Output of a DFT surrogate for real and hypothetical materials (not calculations):

ZnF2 (Pa-3) / ML-DFT (r2SCAN) / vibrational free energy (50 K) 48.1 meV/atom
monoclinic TlBa₂PaO₆ (C2/m) / ML-DFT (r2SCAN) / vibrational free energy (50 K) 43.7 meV/atom
orthorhombic Ca₃Ti₂O₇ (Pbcn) / ML-DFT (r2SCAN) / vibrational free energy (50 K) 63.0 meV/atom
trigonal Ba₃InSb₂O₉ (P-3m1) / ML-DFT (r2SCAN) / vibrational free energy (50 K) 50.1 meV/atom
Ag2Al2Se3S (C2) / ML-DFT (r2SCAN) / vibrational free energy (50 K) 32.9 meV/atom
cubic DyAgGa (F-43m) / ML-DFT (r2SCAN) / vibrational free energy (50 K) 18.5 meV/atom
Sc3Be6Co2 (P6/mmm) / ML-DFT (r2SCAN) / vibrational free energy (50 K) 64.0 meV/atom
Fe3Cu (P4/mmm) / ML-DFT (r2SCAN) / vibrational free energy (50 K) 37.3 meV/atom
orthorhombic Sr₂Bi₂S₇ (Imma) / ML-DFT (r2SCAN) / vibrational free energy (50 K) 28.9 meV/atom
rhombohedral RuTe₆F₃ (R-3c) / ML-r2SCAN+rVV10 / vibrational free energy (50 K) 26.9 meV/atom
rhombohedral Li₂MgSe₂ (R-3m) / ML-DFT (r2SCAN) / vibrational free energy (50 K) 39.0 meV/atom
tetragonal MnCo₄Ge₅ (P4/mmm) / ML-DFT (r2SCAN) / vibrational free energy (50 K) 33.6 meV/atom
tetragonal Ag₄TiSe₄ (I-42m) / ML-r2SCAN+rVV10 / vibrational free energy (50 K) 22.2 meV/atom
hexagonal Ga₆Te₃Se₅S₁₀ (P-6m2) / ML-r2SCAN+rVV10 / vibrational free energy (50 K) 34.5 meV/atom
monoclinic Au₂HfFeO₆ (P2) / ML-r2SCAN+U / vibrational free energy (50 K) 60.9 meV/atom
Rb2PbU3O12 (R-3m) / ML-DFT (r2SCAN) / vibrational free energy (50 K) 52.9 meV/atom
orthorhombic FeMnOS (Pca2₁) / ML-DFT (r2SCAN) / vibrational free energy (50 K) 44.8 meV/atom
orthorhombic Li₂MnCl₄ (Pbam) / ML-r2SCAN+U / vibrational free energy (50 K) 32.4 meV/atom
SrCa3Zn2As4 (I41/acd) / ML-DFT (r2SCAN) / vibrational free energy (50 K) 26.3 meV/atom
orthorhombic SrLaAgTe₂O (Cmcm) / ML-r2SCAN+rVV10 / vibrational free energy (50 K) 23.9 meV/atom
rhombohedral Ba₃CaPdO₆ (R-3c) / ML-DFT (r2SCAN) / vibrational free energy (50 K) 50.3 meV/atom
monoclinic LaRh₂As₂ (C2/m) / ML-DFT (r2SCAN) / vibrational free energy (50 K) 26.8 meV/atom
Ag2CaSnTe4 (I-42m) / ML-r2SCAN+rVV10 / vibrational free energy (50 K) 16.5 meV/atom
tetragonal BaFe₂P₂ (I4/mmm) / ML-DFT (r2SCAN) / vibrational free energy (50 K) 37.9 meV/atom
cubic V₂Ni₂₁B₆ (Fm-3m) / ML-DFT (r2SCAN) / vibrational free energy (50 K) 52.3 meV/atom
triclinic Li₂Cr₂O₇ (P-1) / ML-DFT (r2SCAN) / vibrational free energy (50 K) 78.1 meV/atom
hexagonal BaCaMg₂Ir₂ (P-62m) / ML-DFT (r2SCAN) / vibrational free energy (50 K) 25.5 meV/atom
AgZnAsS4 (Pna21) / ML-DFT (r2SCAN) / vibrational free energy (50 K) 36.9 meV/atom
cubic Y₄RhIn (F-43m) / ML-DFT (r2SCAN) / vibrational free energy (50 K) 20.2 meV/atom
CdCr2S4 (Fd-3m) / ML-DFT (r2SCAN) / vibrational free energy (50 K) 43.9 meV/atom
triclinic FeSc₂GeO₆ (P1) / ML-r2SCAN+U / vibrational free energy (50 K) 69.2 meV/atom
orthorhombic AlNO₃ (Pnma) / ML-DFT (r2SCAN) / vibrational free energy (50 K) 104.2 meV/atom